Machine-learning estimates, not calculations

Within estimated HSE06, Lu on Hf's site next to interstitial vanadium (V, which isn't a vacancy) in monoclinic HfO2 [P21/c] is found to have a binding energy E_b (neutral pair from neutral constituents, energy cost of separating the pair) of 3.97 eV.